Q: What does ML-r2SCAN give for Ga3PdNi2Sc3 (P-62m)?
A: The electronic DOS g(EF) is 0.7 per eV per atom.

Q: What does ML-r2SCAN give for AlGaTi2La (P4/nmm)?
A: The electronic DOS g(EF) is 0.6 per eV per atom.